Surrogate-model predictions

The nearest-neighbour configuration of Pt on the Ge sublattice and one S atom in place of a host Ge atom in diamond-cubic Ge was studied in estimated HSE06 (remark: shallow levels aren't counted), where its charge transition level (+1/0) below the conduction band minimum equals 0.57 eV.
Interstitial C next to interstitial F in HfZrO4 [Pc] (an ordered alloy) was studied in ML-predicted HSE06 (remark: shallow levels aren't counted), where its transition level below conduction band (+1/0) equals 2.33 eV.